# Neural-network predictions for possibly hypothetical materials (not first-principles results)

1. lithium thioantimonate in Pm-3m: ML-DFT (r2SCAN) mean linear thermal expansion at 300 K 29 ppm/K
2. MgLa2S4 in Fd-3m: ML-hybrid DFT (HSE06) electronic permittivity 4.8
3. BaRh3Au2 in P6/mmm: ML-DFT (r2SCAN) plasma frequency 3.8 eV
4. monolayer WSe2 on ZrSiS: ML-r2SCAN+rVV10 unrelaxed work of separation 0.3 J/m²
5. (110)-oriented Ce3CuS6 surface in Cmc2_1: ML-r2SCAN+rVV10 surface energy 0.7 J/m²
6. ZnNb6N4 in I4/mmm: ML-DFT (r2SCAN) phonon-limited resistivity at 300 K 50 μΩ cm
7. Sn2Nb2O7 in P1: ML-r2SCAN+rVV10 bulk modulus 67 GPa
8. Pt3Cu/Al2O3: ML-DFT (r2SCAN) (remark: a learned potential made the glass) unrelaxed work of separation 1.3 J/m²
9. AlGeS in R-3m: ML-r2SCAN+D4 shear modulus 24 GPa
10. HfRu(110) grown on RbHgF3(100): ML-r2SCAN+rVV10 (remark: this method failed a lab check) work of separation 3.9 J/m²
11. (211)-oriented Rb2HfSO6 surface in Fm-3m: ML-r2SCAN+rVV10 surface energy 0.7 J/m²
12. β-uranium sesquinitride: ML-DFT (r2SCAN) estimated band gap 0.0 eV
13. LiBe2AlSe4 in Pmn2_1: ML-r2SCAN+rVV10 mean lattice thermal conductivity with one isotope of each element at 300 K by the Boltzmann equation in r2SCAN 21 W/(m K)
14. Ce(001) deposited on polar orthorhombic hafnia-type ZrO2(110): ML-r2SCAN+rVV10 with HSE06 band edges electron barrier 1.1 eV
15. (001)-oriented CdFe5Al6 surface in Cmmm: ML-DFT (r2SCAN) surface energy 1.3 J/m²
16. largely disordered Tl3Ir/Al2O3, with 7 O/nm² at the interface: ML-DFT (r2SCAN) (remark: a learned potential made the glass) unrelaxed work of separation 2.0 J/m²
17. Hf6Al4Fe2Cu6Os in P42/mmc, (001) surface: an ML model of the study of adsorption in HSE06+D4 (starting from r2SCAN+rVV10's structures) adsorption energy of H by HSE06+D4 -1.0 eV
18. copper, single ruthenium impurity atom: ML-DFT (r2SCAN) heat of solution from its element 1.1 eV
19. junction between β-(AlxGa1−x)2O3 (x = 0.375) and β-Al1.25In0.25Ga0.5O3, strained to β-Al0.5Ga1.5O3 (001): an ML model of a dielectric-dependent hybrid+SOC (remark: this method failed a lab check) hole barrier from the first layer into the second 0.1 eV
20. InGa6 in C2/c: ML-DFT (r2SCAN) shear modulus 15 GPa
21. Sc4Ta7Mo5N10 in P2: ML-DFT (PBEsol) shear modulus 165 GPa
22. Ni5Ga3/CdTe(001) interface: ML-r2SCAN with HSE06 band edges (remark: this method failed a lab check) electron barrier 0.4 eV
23. AuIn2(111)/single-layer TiS3: ML-r2SCAN+rVV10 unrelaxed work of separation 0.6 J/m²
24. Mg4SiGeO8 in P1: ML-DFT (r2SCAN) electronic permittivity by r2SCAN 2.9